- Fm-3m KF(100) on P-4m2 AlInP2(001) [zincblende (100)], fit 3: ML-r2SCAN+rVV10 minimum atom–atom distance between film and substrate 2.26 angstrom
- orthorhombic Al2TiO5 (011) covered by hexagonal MoS2 (0001): ML-r2SCAN+rVV10 minimum atom–atom distance between film and substrate 2.87 angstrom